Estimates, from a fitted model

Columns: ML-estimated static dielectric constant; ML-estimated formation enthalpy [eV/atom]; ML-estimated volume per atom [Å³ per atom]; ML-estimated thermal conductivity [W/(m K)]
TmScSiO5 11.1 -3.70 12.1 3.73
Ca0.73Sr0.27O 13.2 -3.23 14.7 8.3
KAs2H5CO6 5.8 -1.13 12.1 1.19
PbZr0.51Ti0.49O3 311 -2.61 13.6 1.72
Al2PdO4 8.7 -2.64 10.0 10.7
orthorhombic NaSb0.7Nb0.3O3 (Pbcm, No. 57) 17.4 -2.10 12.3 2.51
YbTa2NO5 33.8 -2.99 11.7 3.71
SmGaO3 19.6 -3.09 11.3 6.1